Estimates, from a fitted model

Columns: ML-estimated energy gap [eV]; ML-estimated compression modulus [GPa]
SrPbS2O8: 5.20 60
Sm$_{0.06}$Ce$_{1.94}$Si$_2$O$_7$: 3.62 131
BaFeSIn0.02N0.98: 0.86 61
Ga1.82Cu0.18Se2.1: 1.73 45.8
Y$_{0.8}$Ho$_{0.2}$ZnAsO: 1.80 88
KFe$_{0.4}$Ga$_{0.6}$W$_2$O$_8$ (#13): 2.57 87
TiFe$_2$O$_{4.5}$S$_{0.5}$ (#63): 1.25 135
LaCrO2.88N0.12: 2.63 187